## LiScO2 (R-3m)
ML-r²SCAN results
effective mass of a hole (m*h): 1.66 m_0